Read every value below as a machine-learned estimate of what the stated method would give, not as a calculation or measurement. Some random noise has been added.

ML-estimated r2SCAN puts the interface segregation energy for Zn occupying one Si site placed at the TiAl3-on-Si(111) interface (remark: an idealized interface) at -1.43 eV.
The segregation energy (minimum dopant energy over interface sites minus its energy within the semiconductor) that ML-estimated r2SCAN assigns to C occupying one Si site at the buried interface of Ta2AlC-covered Si(001) (remark: an idealized interface) is -0.6 eV.
We report the ML-estimated r2SCAN segregation energy (negative when the best interface site is more stable than a site inside the semiconductor) for one S atom in an interstitial position at the plane of contact between amorphous Al2O3 and Si3Ge(001) (remark: an idealized interface; a learned potential made the glass) as 0.1 eV.
The ML-estimated r2SCAN functional places the segregation energy (minimum dopant energy over interface sites minus its energy within the semiconductor) for interstitial Zn at the interface between Gd and SiGe(001) (remark: an idealized interface) at about -2.1 eV.
Method: ML-estimated r2SCAN; property: interface segregation energy (lowest-energy interface site minus semiconductor bulk site); structure: Se on a host lattice site placed at the NiB-on-Si(001) interface (remark: an idealized interface); value: -1.7 eV.
Based on ML-estimated r2SCAN, the best-site segregation energy (interface minus semiconductor interior) for Te on a host lattice site at an interface site in the YGa6/Si(001) stack (remark: an idealized interface) is estimated at -2.3 eV.
Next is one N atom in place of a host Si atom at the Si(110) face beneath a layer of Nb (remark: an idealized interface), where ML-estimated r2SCAN puts the segregation energy (minimum dopant energy over interface sites minus its energy within the semiconductor) at -3.0 eV.
The segregation energy (dopant energy at the best interface site minus that inside the semiconductor) for interstitial Al at the interface between PtSi and SiGe(110) (remark: an idealized interface), according to ML-estimated r2SCAN, is -3.06 eV.
ML-estimated r2SCAN | Ge on a host lattice site at the interface of Si(111) with an overlayer of Nb3Ge (remark: an idealized interface) | bulk-to-interface transfer energy (dopant energy at the best interface site minus that in the semiconductor) | -0.03 eV
If ML-estimated r2SCAN is used for a single Mg atom replacing Ge at the HfSn (relaxed from COD 2310242)/Ge(001) interface (remark: an idealized interface), the resulting interface segregation energy (lowest-energy interface site minus semiconductor bulk site) is -2.0 eV.
